Machine-learning estimates, not calculations

## cubic SrTe(100) on top of cubic PbSe(110)
estimated r2SCAN+rVV10 results
work of interfacial separation: 0.45 J m-2

## full-Heusler Co2FeAl(110) on top of cubic CdTe(110)
estimated r2SCAN+rVV10 results
remark: this method failed a lab check: work of separation
work of interfacial separation: 1.34 J m-2

## Im-3m Mo(111) on I41/amd YSi2(101)
estimated r2SCAN+rVV10 results
work of interfacial separation: 4.3 J m-2

## cubic MgPd(110) on top of cubic YSe(100)
estimated r2SCAN+rVV10 results
work of interfacial separation: 1.29 J m-2